Calculated results with some random noise added

Formula, Symmetry, Case, Theory, Remark, Result
HfZrO4, Pc, "Ga_Hf-La_Zr complex, an ordered alloy", approximate HSE06, some electrons of Ga_Hf–La_Zr(-4) may be the host's own; the host may rearrange around Ga_Hf–La_Zr(-4), E(-2/-4) − E_VBM 4.93 eV
hexagonal GaN, -, 1NN complex of Al on the Ga sublattice with the P_N substitutional defect, approximate HSE06, -, +1/0 thermodynamic level (from VBM) 0.26 eV
rock-salt MgO, -, Al on Mg's site next to F on O's site, approximate HSE06, -, binding energy of the complex formed via Al_Mg(+1) + F_O(+1) → Al_Mg–F_O(+2) -0.33 eV
4H-SiC, P63mc, phosphorus in place of one carbon atom next to a vacancy on the silicon site, approximate HSE06, P_C–v_Si can rearrange into a lower defect, ε(-2/-3) above the valence band maximum 2.96 eV
polar orthorhombic HfO2, -, 1NN complex of Ti substituting for Hf with Sr at a site normally held by Hf, approximate HSE06, -, pair binding energy (Sr_Hf(-2) + Ti_Hf(0) → Sr_Hf–Ti_Hf(-2)) 0.18 eV
low quartz (SiO2), -, first-neighbour pair formed by one F atom in an interstitial position and N on the O sublattice, approximate HSE06, N_O–F_i can rearrange into a lower defect, E(0/-1) − E_VBM 4.11 eV
wurtzite AlN, -, nearest-neighbor pair of interstitial hydrogen and germanium substituting for aluminum, approximate HSE06, -, pair binding energy (Ge_Al(+1) + H_i(+1) → Ge_Al–H_i(+2)) -0.59 eV
monoclinic ZrO2, -, nearest-neighbor pair of substitutional Ga on the Zr sublattice and a Ca_Zr substitution, approximate HSE06, the host may rearrange around Ca_Zr–Ga_Zr(+1); a lower state of Ca_Zr–Ga_Zr(+1) may be missing; the host may rearrange around Ca_Zr–Ga_Zr(0), +1/0 ionization level above the VBM 0.7 eV